Surrogate-model predictions

When Fm-3m GeTe(111) on Pnma BaBr2(001) is calculated with ML-r2SCAN+rVV10, the work of separation is 0.31 J/m².

We ran ML-r2SCAN+rVV10 on a fcc Pb (110)/hexagonal Co (101̄1) junction and found that its work of separation is 2.29 J/m².